Zn2HgSnTe2S2 (R3m), calculated at 300 K
functional: ML-r2SCAN+rVV10
lattice thermal diffusivity: 0.9 mm²/s

BaNaCaV2AgO8 (Cmcm), calculated at 300 K
functional: ML-DFT-r2SCAN
lattice thermal diffusivity: 0.5 mm²/s

Mn2CePtO6 (P-1), at 300 K
functional: ML-r2SCAN+U
lattice thermal diffusivity: 1.8 mm²/s

MgGa2TiO6 (P63mc), calculated at 300 K
functional: ML-DFT-r2SCAN
lattice thermal diffusivity: 3.2 mm²/s

Na3CrBr6 (P-31c), calculated at 300 K
functional: ML-r2SCAN+U
lattice thermal diffusivity: 0.5 mm²/s

Zn2Mo3O8 (P63mc), at 300 K
functional: ML-DFT-r2SCAN
lattice thermal diffusivity: 3.8 mm²/s

Ca2MgO3 (Imm2), calculated at 300 K
functional: ML-DFT-r2SCAN
lattice thermal diffusivity: 5 mm²/s

trigonal Li2ZrF6, calculated at 300 K
functional: ML-DFT-r2SCAN
lattice thermal diffusivity: 1.1 mm²/s

Sr2ZrSnO6 (Fm-3m), calculated at 300 K
functional: ML-DFT-r2SCAN
lattice thermal diffusivity: 1.6 mm²/s

Na2SnGeP2 (Pmn21), calculated at 300 K
functional: ML-r2SCAN+rVV10
lattice thermal diffusivity: 1.0 mm²/s

PrScSe3 (Pnma), at 300 K
functional: ML-DFT-r2SCAN
lattice thermal diffusivity: 1.2 mm²/s

Ba2SrCaSe4 (P2/m), calculated at 300 K
functional: ML-r2SCAN+rVV10
lattice thermal diffusivity: 3.8 mm²/s

AgInMo3O8 (P3m1), calculated at 300 K
functional: ML-r2SCAN+U
lattice thermal diffusivity: 2.8 mm²/s

Sr4N2O (Cmcm), at 300 K
functional: ML-DFT-r2SCAN
lattice thermal diffusivity: 1.1 mm²/s

Sr6SeS5 (C2/m), calculated at 300 K
functional: ML-r2SCAN+rVV10
lattice thermal diffusivity: 6 mm²/s

Tl2In2S7 (C2/c), calculated at 300 K
functional: ML-DFT-r2SCAN
lattice thermal diffusivity: 0.38 mm²/s

RbZn2(BO3)Cl2 (R32), calculated at 300 K
functional: ML-DFT-r2SCAN
lattice thermal diffusivity: 0.7 mm²/s

Ba12PdSi3S20 (Pm), calculated at 300 K
functional: ML-r2SCAN+rVV10
lattice thermal diffusivity: 0.7 mm²/s

La2TaNbO8 (I41/a), at 300 K
functional: ML-DFT-r2SCAN
lattice thermal diffusivity: 1.0 mm²/s

AlCrSe3 (Pnma), calculated at 300 K
functional: ML-DFT-r2SCAN
lattice thermal diffusivity: 8 mm²/s

NbAlSe2S2 (I41/amd), calculated at 300 K
functional: ML-DFT-r2SCAN
lattice thermal diffusivity: 3.7 mm²/s

Sr3MnSb2O9 (C2/c), calculated at 300 K
functional: ML-r2SCAN+U
lattice thermal diffusivity: 0.7 mm²/s

ZnGaAlTeSe3 (P1), calculated at 300 K
functional: ML-r2SCAN+rVV10
lattice thermal diffusivity: 5 mm²/s

BSbMoO7 (P3112), calculated at 300 K
functional: ML-r2SCAN+U
lattice thermal diffusivity: 1.5 mm²/s

BaCuSi4O10 (P4/ncc), calculated at 300 K
functional: ML-DFT-r2SCAN
lattice thermal diffusivity: 0.7 mm²/s

Gd2Te3O12 (I-43m), calculated at 300 K
functional: ML-DFT-r2SCAN
lattice thermal diffusivity: 1.0 mm²/s

BeSe (P63mc), at 300 K
functional: ML-DFT-r2SCAN
lattice thermal diffusivity: 45 mm²/s

X1-La2SiO5, calculated at 300 K
functional: ML-DFT-r2SCAN
lattice thermal diffusivity: 1.2 mm²/s

LaBi2O4I (P3m1), calculated at 300 K
functional: ML-DFT-r2SCAN
lattice thermal diffusivity: 1.9 mm²/s

MgGa15As9Se10 (P-1), calculated at 300 K
functional: ML-DFT-r2SCAN
lattice thermal diffusivity: 6 mm²/s

RbHoS2 (R-3m), calculated at 300 K
functional: ML-r2SCAN+rVV10
lattice thermal diffusivity: 3.2 mm²/s

Ag2MgSnTe4 (P-42m), at 300 K
functional: ML-DFT-r2SCAN
lattice thermal diffusivity: 1.0 mm²/s